Machine-learning estimates for real and hypothetical materials (not calculations).

Q: What does ML-r²SCAN+rVV10 give for a tetragonal MgSiAs2(001)/cubic Rb2Se(111) stack (remark: this method failed a lab check)?
A: The work of separation is 0.32 J/m².

Task: estimate the ML-r²SCAN+rVV10 result for I-42d MgGeP2(110) on Fm-3m TbN(100), fit 2 (remark: this method failed a lab check).
Answer: work of separation 0.92 J/m²

Q: What does ML-r²SCAN+rVV10 give for a cubic GeS(110)/cubic InSb(110) stack (remark: this method failed a lab check)?
A: The work of separation is 0.47 J/m².

Task: estimate the ML-r²SCAN+rVV10 result for a tetragonal SrMoO4(001)/Ca2In2O5(010) (Ima2) stack (remark: this method failed a lab check).
Answer: work of separation 1.25 J/m²